Compound	Symmetry	System	Theory	Remark	Result
L12 HfIr₃(100) on a trigonal Sm₂O₂S(0001) substrate	-	-	ML-r2SCAN+rVV10	this method failed a lab check	W_sep 2.00 J/m²
Ti₃MnBeAlN₂	P6₃/mmc	(10-10)-oriented surface	an ML model of the study of adsorption in HSE06 (starting from r2SCAN's structures)	-	DFT-HSE06 adsorption energy of atomic sulfur -2.66 eV
strontium silicon aluminum oxynitride glass (Sr₀.₅₆Si₀.₄Al₀.₀₄O₀.₇₇N₀.₄₃₃)	-	-	an ML model of a learned potential	-	density 3.88 g cm⁻³
Te₀.₆₁Se₀.₃W₀.₀₉ glass	-	-	ML-r2SCAN	a learned potential made the glass	static relative permittivity εr 25.8